According to ML-r2SCAN meta-GGA, Ba2AsSe (P4mm) has an energy of the lowest plasmon mode of 2.2 eV.

At the ML-r2SCAN meta-GGA level, ZnInSrBa (Amm2, no. 38) shows an energy of the lowest plasmon mode of 9.3 eV.

According to ML-r2SCAN meta-GGA, VZnGa (P4/nmm) has an energy of the lowest plasmon mode of 15.7 eV.

According to ML-r2SCAN meta-GGA, Au2NiZn2Sr2 (P-6m2, no. 187) has an energy of the lowest plasmon mode of 7.8 eV.

At the ML-r2SCAN meta-GGA level, ordered Zn2Si1.5Ge0.5Pt3 (P4/m, no. 83) shows an energy of the lowest plasmon mode of 18.3 eV.

At the ML-r2SCAN meta-GGA level, Rh9TiNb2 (P4/mmm, no. 123) shows an energy of the lowest plasmon mode of 9.7 eV.

According to ML-r2SCAN meta-GGA, MgAuY2 (Amm2, no. 38) has an energy of the lowest plasmon mode of 11.7 eV.

According to ML-r2SCAN meta-GGA, Zn4Pt4Ba3 (Fm-3m, no. 225) has an energy of the lowest plasmon mode of 9.4 eV.